Machine-learning estimates, not calculations

zinc-blende InP (F-43m), In on P's site next to Mg on In's site; surrogate HSE06 (remark: shallow levels aren't counted); trap level E$_t$ − E$_v$ (0/+1): 0.6 eV